K2Zn2AsP in P-6m2 by ML-r2SCAN+rVV10 -> electron effective mass along the c axis 0.3 mₑ
Sr5Er8Zn4O21 in P1 by ML-DFT (r2SCAN) -> electron effective mass along the c axis 0.5 mₑ
BaCs<sub>3</sub>Ga<sub>2</sub>O<sub>8</sub>Pa in P-3 by ML-DFT (r2SCAN) -> electron effective mass along the c axis 14 mₑ
weberite-type O<sub>7</sub>TaY<sub>3</sub> in C222<sub>1</sub> by ML-DFT (r2SCAN) -> electron effective mass along the c axis 0.8 mₑ
Se<sub>4</sub>Sr<sub>2</sub>Zr in Pbam by ML-r2SCAN+rVV10 -> electron effective mass along the c axis 0.5 mₑ
CrPtPaO6 in P-31c by ML-r2SCAN+U -> electron effective mass along the c axis 3 mₑ
Li5SbSe4Cl2 in Amm2 by ML-DFT (r2SCAN) -> electron effective mass along the c axis 1.5 mₑ
AlF<sub>6</sub>MgTl in P312 by ML-r2SCAN+U -> electron effective mass along the c axis 0.9 mₑ
NiO<sub>8</sub>Pt<sub>3</sub>Zn in I4mm by ML-r2SCAN+U -> electron effective mass along the c axis 1.5 mₑ
Mg<sub>3</sub>SrTe<sub>4</sub> in P6<sub>3</sub>/mmc by ML-r2SCAN+rVV10 -> electron effective mass along the c axis 0.6 mₑ
MgTe<sub>2</sub>Zn in P3 by ML-r2SCAN+rVV10 -> electron effective mass along the c axis 0.18 mₑ
Cs6Rb6SrH14 in R-3c by ML-r2SCAN+rVV10 -> electron effective mass along the c axis 0.6 mₑ
Bi3NbO7 in C2221 by ML-DFT (r2SCAN) -> electron effective mass along the c axis 0.6 mₑ
Rb2N2Te in R-3m by ML-r2SCAN+rVV10 -> electron effective mass along the c axis 2.1 mₑ
F<sub>2</sub>O<sub>2</sub>SnZn in Pmma by ML-r2SCAN+U -> electron effective mass along the c axis 0.3 mₑ
CsMgP in P4/nmm by ML-r2SCAN+rVV10 -> electron effective mass along the c axis 0.8 mₑ
B<sub>2</sub>Ba<sub>3</sub>O<sub>8</sub>Ti in Pmc2<sub>1</sub> by ML-DFT (r2SCAN) -> electron effective mass along the c axis 6 mₑ
BaSe<sub>12</sub>Si<sub>6</sub>Sr<sub>2</sub> in P-62c by ML-r2SCAN+rVV10 -> electron effective mass along the c axis 0.6 mₑ
BaMnSe<sub>4</sub>Sn<sub>2</sub> in Cmcm by ML-r2SCAN+rVV10 -> electron effective mass along the c axis 0.7 mₑ
Mg2P2Te6 in R-3 by ML-r2SCAN+rVV10 -> electron effective mass along the c axis 1.8 mₑ
SrCaPBr in R3m by ML-r2SCAN+rVV10 -> electron effective mass along the c axis 0.5 mₑ
Cl<sub>10</sub>CsSc<sub>3</sub> in Pmma by ML-DFT (r2SCAN) -> electron effective mass along the c axis 7 mₑ
bismuth niobate in I-4 by ML-r2SCAN+rVV10 -> electron effective mass along the c axis 1.7 mₑ
ZnSe2O6Cl2 in P-3 by ML-r2SCAN+rVV10 -> electron effective mass along the c axis 1.6 mₑ